Estimates for ideal, clean interfaces

{"formula": "NbRh3(111) [Pm-3m] on GeO2(10-10) [P3_121]", "xc": "ML-estimated r²SCAN+rVV10", "remark": "this method failed a lab check: work of separation", "work of separation (WoS) [J m⁻²]": 3.36}
{"formula": "CaZnF4(101) [I4_1/a] on LaN(100) [Fm-3m]", "xc": "ML-estimated r²SCAN+rVV10", "work of separation (WoS) [J m⁻²]": 1.27}
{"formula": "LuIr2(100) [Fd-3m] on CaZnF4(001) [I4_1/a]", "xc": "ML-estimated r²SCAN+rVV10", "remark": "this method failed a lab check: work of separation", "work of separation (WoS) [J m⁻²]": 1.58}
{"formula": "Ce(001) on top of Co-terminated CoSi(111)", "xc": "ML-estimated r²SCAN+rVV10", "remark": "this method has passed no lab check, and failed one on pairs that react", "interfacial cleavage energy [J m⁻²]": 3.54}
{"formula": "LaGa2(10-11) [P6/mmm] on BaAgP(10-12) [P6_3/mmc]", "xc": "ML-estimated r²SCAN+rVV10", "remark": "this method failed a lab check: work of separation", "work of separation (WoS) [J m⁻²]": 1.77}
{"formula": "Im-3m Ta(110) on P63/mmc Ho(0001)", "xc": "ML-estimated r²SCAN+rVV10", "work of separation (WoS) [J m⁻²]": 3.41}
{"formula": "Fm-3m Cu(111) on Fmmm Rb2P3(111)", "xc": "ML-estimated r²SCAN+rVV10", "remark": "this method failed a lab check: work of separation", "work of separation (WoS) [J m⁻²]": 0.89}
{"formula": "RuAl(110) [Pm-3m] on Nb21S8(110) [I4/m]", "xc": "ML-estimated r²SCAN+rVV10", "work of separation (WoS) [J m⁻²]": 4.11}
{"formula": "Fm-3m Ag(110) on P63mc CdSe(0001)A", "xc": "ML-estimated r²SCAN+rVV10", "remark": "this method failed a lab check: work of separation", "work of separation (WoS) [J m⁻²]": 0.96}
{"formula": "Zr2InN(0001) [P6_3/mmc] on ZrCoBi(110) [F-43m]", "xc": "ML-estimated r²SCAN+rVV10", "remark": "this method failed a lab check: work of separation", "work of separation (WoS) [J m⁻²]": 3.15}
{"formula": "Mo3Ge(100) [Pm-3n] on Ta(100) [Im-3m]", "xc": "ML-estimated r²SCAN+rVV10", "work of separation (WoS) [J m⁻²]": 4.8}
{"formula": "P6/mmm FeSn(0001) on Fd-3m YPt2(111)", "xc": "ML-estimated r²SCAN+rVV10", "work of separation (WoS) [J m⁻²]": 3.54}
{"formula": "Pm-3m ScRh3(100) on Fm-3m NbC(100)", "xc": "ML-estimated r²SCAN+rVV10", "work of separation (WoS) [J m⁻²]": 3.61}
{"formula": "Fm-3m Co2FeAl(111) on Immm Sr2PdO3(101)", "xc": "ML-estimated r²SCAN+rVV10", "remark": "this method failed a lab check: work of separation", "work of separation (WoS) [J m⁻²]": 1.95}
{"formula": "Ce(001) on top of Pd2Si(10−11)", "xc": "ML-estimated r²SCAN+rVV10", "remark": "this method has passed no lab check, and failed one on pairs that react", "interfacial cleavage energy [J m⁻²]": 3.14}
{"formula": "HoMg(110) [Pm-3m] on ScB12(110) [Fm-3m]", "xc": "ML-estimated r²SCAN+rVV10", "work of separation (WoS) [J m⁻²]": 3.93}